Values estimated by a neural network for materials that may not exist (not first-principles results):

With ML-hybrid DFT (HSE06), we obtain for Mg_O in CdBaO2 [Pna21] (remark: further charges may be stable) a donor level (0/+) above Ev of 2.42 eV.
With ML-hybrid DFT (HSE06), we obtain for interstitial H in NbON [P21/c] (remark: further charges may be stable) a donor level (0/+) above Ev of 2.75 eV.
Calculations on O vacancy in Ca3MgO4 [Cmmm] with ML-DD-RSH-CAM (remark: further charges may be stable) yield a donor level (0/+) above Ev of 4.97 eV.
Calculations on F_Se in ordered GeTe0.5Se0.5 [R3m] with ML-hybrid DFT (HSE06) (remark: further charges may be stable) yield a donor level (0/+) above Ev of 0.15 eV.